Sr3Fe3IrCl2O9 (C2/m), neutral O vacancy, O-rich | ML-r2SCAN meta-GGA | energy of formation: 3.0 eV
Y2Au8Ga (Immm), neutral Au vacancy, Au-rich | ML-r2SCAN meta-GGA | energy of formation: 0.5 eV
La4HfSc3Ge4 (P2), neutral Ge vacancy, Ge-rich | ML-r2SCAN meta-GGA | energy of formation: 3.6 eV
rhombohedral Mn2PS (R-3m, No. 166), neutral vacant S site, S-rich | ML-r2SCAN meta-GGA | energy of formation: 2.7 eV
orthorhombic Zn2Pd2YLa (Pmm2, No. 25), neutral vacant La site, La-rich | ML-r2SCAN meta-GGA | energy of formation: 3.2 eV
hexagonal Ti3Nb5 (P63/mcm, No. 193), neutral vacant Ti site, Ti-rich | ML-r2SCAN meta-GGA | energy of formation: 2.5 eV
Zn3InAlN4 (Pc), neutral In vacancy, In-rich | ML-r2SCAN meta-GGA | energy of formation: 4.6 eV
BaAu10In2 (Fmmm), neutral In vacancy, In-rich | ML-r2SCAN meta-GGA | energy of formation: 0.8 eV
orthorhombic Zn2MgS3 (Cmc21, No. 36), neutral vacant Zn site, Zn-rich | ML-r2SCAN meta-GGA | energy of formation: 4.9 eV
SrSO4 (Pnma), neutral Sr vacancy, Sr-rich | ML-r2SCAN meta-GGA | energy of formation: 12.2 eV
TiIn4Se2N4 (P-1), neutral N vacancy, N-rich | ML-r2SCAN meta-GGA | energy of formation: 1.7 eV
La3Pd4Sn4 (Immm), neutral La vacancy, La-rich | ML-r2SCAN meta-GGA | energy of formation: 3.9 eV